Estimates, from a fitted model

Columns: ML-estimated lattice constant a [ångströms]; ML-estimated rigidity modulus [GPa]; ML-estimated thermal conductivity [W/(m K)]
CuNiLiGe (F-43m, No. 216) 5.99 46.6 69
Ti5Si2.87Al0.13 (P63/mcm, No. 193) 7.7 94 11
Cu3NaP4O12 (Im-3, No. 204) 9.7 28.0 1.9
PrGe2Os2 (I4/mmm, No. 139) 4.18 65 17
InCl3O12 (P63/m, No. 176) 8.6 11.2 1.9
Ho2Si5Pd3 (P4/mnc) 9.1 66 12
Bi2Ni2La (I4/mmm, No. 139) 4.65 26.8 12
BaFe1.9Co0.1As2 (I4/mmm, No. 139) 3.96 39.3 2.2
Co5GaI2 (I4/mmm, No. 139) 3.94 23.8 10
GaCe5Ge3 (P63/mcm, No. 193) 9.1 32.3 1.1
Nb2SB0.02C0.98 (P63/mmc, No. 194) 3.26 99 25
PdCoHfNb (Im-3m, No. 229) 5.94 49.6 15
Pd0.9Au0.1 (Fm-3m) 7.5 50 66
RhSnMn3 (Pm-3m, No. 221) 4.69 59 8
NbAu3 (I4/mmm) 3.89 50 40
GaBa3AsO3 (P63/mmc, No. 194) 5.80 31.0 1.6
HgCuCs2Cl6 (I4/mmm, No. 139) 7.5 9.2 0.59
BaFe1.98Co0.02As2 (I4/mmm) 3.96 38.6 2.4
HoLiSi (P-62m, No. 189) 6.6 54 3.0
AlNiRu2 (F-43m, No. 216) 5.19 90 29
TiCs2I2Cl4 (Fm-3m, No. 225) 10.0 6.4 0.48
LiSrGaF6 (Fd-3m) 6.16 26.4 2.5
Ni2Sn2Zr (I4/mmm, No. 139) 4.20 44.3 24
NdSi2Cu9 (P63/mmc, No. 194) 7.8 61 29
Ca0.8Eu0.2Ni3C0.907 (Pm-3m, No. 221) 5.34 57 9
Gd2Co6Rh4Cu (R-3m) 4.85 63 18
GaNb2Ta (Pm-3n, No. 223) 4.94 58 13
K8Zn16.81Cu1.19Sb28 (Pm-3n, No. 223) 10.7 20.0 1.3
K2RbScP2O8 (P-3m1) 5.48 37.7 2.0
Fe0.85Co0.15Sb2O4 (P42/mbc) 8.9 20.1 2.3
Ta2SiSe (P63/mmc, No. 194) 3.62 66 13
Rh2Zr (Fd-3m, No. 227) 7.2 85 13